Estimates for ideal, clean interfaces

At the surrogate r2SCAN+rVV10 level, Ti3AlC2(0001) [P63/mmc] with a TiSb2(112) [I4/mcm] overlayer shows a work of separation per unit area of 3.52 J/m².